Surrogate-model predictions

Formula & Symmetry & System & Method & Remark & Result \\
\hline
4H-silicon carbide & - & Sn dopant on a Si site next to the Si self-interstitial & surrogate HSE06 & shallow levels aren't counted & transition level above valence band (+2/+1) 2.06 eV \\
β-Ga2O3 & C2/m & Cl on O's site next to interstitial Fe & estimated HSE06 & - & binding energy (positive if they attract) (Cl_O(+1) + Fe_i(+1) → Cl_O–Fe_i(+2)) -0.53 eV \\
orthorhombic hafnium oxide & Pca2$_{1}$ & Be dopant on a Hf site next to a F dopant on an O site & ML-predicted HSE06 & - & binding energy (positive if they attract) (Fermi level at the host's own trapped hole's level) 0.53 eV \\
wurtzite GaN & P63mc & Sc on Ga's site next to interstitial Cu & ML-predicted HSE06 & shallow levels aren't counted & transition level below conduction band (+2/+1) 2.58 eV \\